Surrogate-model predictions

Task: estimate the ML-HSE06 result for the (V_{Ga}–Cr_{i}) defect complex in β-Ga2O3 (C2/m).
Answer: association energy for V_{Ga}′′ + Cr_{i}•• ⇌ (V_{Ga}-Cr_{i})× (energy cost of separating the pair) 4.4 eV

Q: What does ML-HSE06 give for the (Sb_{Al}–Mn_{i}) defect complex in 2H-AlN?
A: The association energy for Sb_{Al}′ + Mn_{i}× ⇌ (Sb_{Al}-Mn_{i})′ (energy cost of separating the pair) is 1.21 eV.

Task: estimate the surrogate HSE06 result for Pd on Si's site next to interstitial Mn in diamond cubic Si (Fd-3m).
Answer: association energy for Pd_{Si}′ + Mn_{i}× ⇌ (Pd_{Si}-Mn_{i})′ (energy cost of separating the pair) 1.43 eV

Task: estimate the ML-predicted HSE06 result for the (Fe_{Ga}–Mn_{Ga}) defect complex in wurtzite GaN (P6_3mc).
Answer: association energy for Fe_{Ga}× + Mn_{Ga}′ ⇌ (Fe_{Ga}-Mn_{Ga})′ (energy cost of separating the pair) 0.22 eV

Q: What does ML-predicted HSE06 give for Sn on Ge's site next to interstitial F in diamond-cubic Ge (Fd-3m)?
A: The association energy for neutral pair from neutral constituents (energy cost of separating the pair) is -0.01 eV.

Q: What does ML-predicted HSE06 give for the (B_{Zr}–C_{i}) defect complex in monoclinic ZrO2 (P2_1/c)?
A: The association energy for B_{Zr}′ + C_{i}× ⇌ (B_{Zr}-C_{i})′ (energy cost of separating the pair) is 2.29 eV.

Task: estimate the ML-estimated HSE06 result for F on O's site next to interstitial Fe in wurtzite ZnO (P63mc).
Answer: association energy for Fermi level in the middle of the gap (energy cost of separating the pair) -0.58 eV

Task: estimate the ML-estimated HSE06 result for the (Li_{Zn}–Sr_{Ga}) defect complex in monoclinic ZnGaInO4 (P2/m) (modeled as an ordered alloy).
Answer: association energy for neutral pair from neutral constituents (energy cost of separating the pair) 0.67 eV

Q: What does surrogate HSE06 give for the (Sb_{Si}–V_{Si}) defect complex in orthorhombic Si2N2O (Cmc2_1)?
A: The association energy for Fermi level at the conduction band minimum (energy cost of separating the pair) is -1.01 eV.

Task: estimate the ML-predicted HSE06 result for Fe on Al's site next to Re on Al's site in zinc-blende AlAs (F-43m).
Answer: association energy for Fe_{Al}′ + Re_{Al}• ⇌ (Fe_{Al}-Re_{Al})× (energy cost of separating the pair) 0.53 eV

Task: estimate the estimated HSE06 result for the (C_{B}–F_{N}) defect complex in h-BN (P6_3/mmc).
Answer: association energy for Fermi level at the valence band maximum (energy cost of separating the pair) -2.45 eV

Task: estimate the surrogate HSE06 result for the (Be_{In}–W_{In}) defect complex in c-In2O3.
Answer: association energy for Fermi level at the host's own trapped hole's level (energy cost of separating the pair) -0.32 eV

Q: What does estimated HSE06 give for F on O's site next to interstitial Fe in MgO (Fm-3m)?
A: The association energy for F_{O}• + Fe_{i}• ⇌ (F_{O}-Fe_{i})•• (energy cost of separating the pair) is -0.41 eV.

Q: What does ML-estimated HSE06 give for the (Cl_{Te}–Ge_{Zn}) defect complex in zinc-blende ZnTe?
A: The association energy for Cl_{Te}• + Ge_{Zn}× ⇌ (Cl_{Te}-Ge_{Zn})• (energy cost of separating the pair) is 0.7 eV.

Task: estimate the ML-HSE06 result for the (F_{Se}–F_{i}) defect complex in cubic ZnSe.
Answer: association energy for F_{Se}• + F_{i}′ ⇌ (F_{Se}-F_{i})× (energy cost of separating the pair) 1.26 eV

Task: estimate the ML-HSE06 result for S on P's site next to interstitial Cu in zinc-blende InP (F-43m).
Answer: association energy for S_{P}• + Cu_{i}• + 2 e⁻ ⇌ (S_{P}-Cu_{i})× (energy cost of separating the pair) -0.28 eV

Task: estimate the ML-predicted HSE06 result for the (Cd_{Hf}–Nb_{Hf}) defect complex in orthorhombic HfO2 (Pca2_1).
Answer: association energy for Cd_{Hf}× + Nb_{Hf}• ⇌ (Cd_{Hf}-Nb_{Hf})• (energy cost of separating the pair) 0.33 eV

Task: estimate the estimated HSE06 result for Ti on Si's site next to Zr on Si's site in β-Si3N4 (P63/m).
Answer: association energy for Ti_{Si}′ + Zr_{Si}′ ⇌ (Ti_{Si}-Zr_{Si})′′ (energy cost of separating the pair) -0.01 eV

Q: What does ML-estimated HSE06 give for the (Mn_{Sn}–Si_{Sn}) defect complex in rutile SnO2 (P4_2/mnm)?
A: The association energy for neutral pair from neutral constituents (energy cost of separating the pair) is 0.21 eV.

Task: estimate the ML-HSE06 result for the (As_{C}–F_{i}) defect complex in diamond (C).
Answer: association energy for neutral pair from neutral constituents (energy cost of separating the pair) 5.98 eV

Task: estimate the estimated HSE06 result for F on Se's site next to Ti on W's site in 2H-WSe2 (P63/mmc).
Answer: association energy for Fermi level at the valence band maximum (energy cost of separating the pair) 1.08 eV

Task: estimate the ML-HSE06 result for the (C_{O}–V_{O}) defect complex in cubic Cu2O (Pn-3m).
Answer: association energy for C_{O}′′ + V_{O}× ⇌ (C_{O}-V_{O})′′ (energy cost of separating the pair) 0.14 eV

Q: What does ML-estimated HSE06 give for the (As_{Ca}–Hf_{Ca}) defect complex in fluorite CaF2?
A: The association energy for As_{Ca}′′′ + Hf_{Ca}• ⇌ (As_{Ca}-Hf_{Ca})′′ (energy cost of separating the pair) is 2.3 eV.

Q: What does estimated HSE06 give for the (Hf_{Si}–Zn_{Si}) defect complex in quartz (SiO2) (P3_221)?
A: The association energy for Hf_{Si}× + Zn_{Si}• ⇌ (Hf_{Si}-Zn_{Si})• (energy cost of separating the pair) is 0.6 eV.